# Predictions of a model fitted to DFT for real and hypothetical materials (not simulated directly)

We ran ML-r²SCAN on TlNi4Sn2Pb2Au2 (P2, No. 3) and found that its incompressibility is 82 GPa.